Estimates, from a fitted model

# ML-estimated Debye temperature [K]; ML-estimated Young's modulus [GPa]; ML-estimated melting point T_m [K]
ScPd3Ge2 261 107 1447
Mn4Mg8B 412 93 1092
B3Ce2Os (P63/mmc) 338 192 2077
Au4Mo 185 120 1293
Lu2Fe2.7Cu0.3Si5 436 209 1629
Ca6Ho3Ga2N9 429 149 1789
OsGa5Nd 318 142 1426
Cl3Sn2Pd 178 32.2 589